Surrogate-model predictions

[ML-predicted r2SCAN+rVV10] SrSn(001) (Cmcm) on top of bismuth niobate (100) (Pnna) (remark: this method failed a lab check: work of separation): separation work = 1.37 J/m²
[ML-predicted r2SCAN+rVV10] Fm-3m Ni(111) on Pm-3m LaPb3(110): separation work = 2.37 J/m²
[ML-predicted r2SCAN+rVV10] lithium chloride (001) (rock salt type) with a CuZn(110) overlayer (remark: this method failed a lab check: a work of adhesion's change between two substrates): ideal work of separation (W_sep) = 0.32 J/m²
[ML-predicted r2SCAN+rVV10] indium(I) bromide (010) (Cmcm) on top of zinc fluoride (100) (P4₂/mnm): separation work = 0.41 J/m²
[ML-predicted r2SCAN+rVV10] tantalum(100) (Im-3m) on top of gallium(III) selenide (010) (Cc) (remark: this method failed a lab check: work of separation): separation work = 2.6 J/m²
[ML-predicted r2SCAN+rVV10] Nb₃B₂(100) (P4/mbm) on top of niobium carbide (100) (Fm-3m): separation work = 4.17 J/m²
[ML-predicted r2SCAN+rVV10] BaO-ended barium titanate (001) (cubic perovskite type) with a lead(111) overlayer (remark: this method failed a lab check: a work of adhesion's change between two substrates): ideal work of separation (W_sep) = 0.42 J/m²
[ML-predicted r2SCAN+rVV10] P-62m Pd2Si(0001) on P-3m1 HfSe2(0001) (remark: this method failed a lab check: work of separation): separation work = 0.95 J/m²